ML-DFT-r2SCAN predicts that monoclinic Tl2Zn2AgPt2F20 (space group P21/c) has an effective mass of electrons of 13 m_0.